Surrogate-model predictions

crystal & symmetry & system & theory & migration barrier [eV] \\
\hline
YOF & R-3m & Fe migration by the interstitial mechanism, rhombohedral, charge +2 & ML-predicted r2SCAN meta-GGA & 2.27 \\
rutile SnO2 & - & interstitial Ti (Ti_i) diffusion, +2 charge state & surrogate HSE06 hybrid DFT & 1.15 \\
Ge & - & interstitial Si (Si_i) diffusion, +2 charge state & estimated r2SCAN meta-GGA & 1.03 \\
3C-SiC & - & interstitial Mo (Mo_i) diffusion, +4 charge state & ML-predicted r2SCAN meta-GGA & 3.02 \\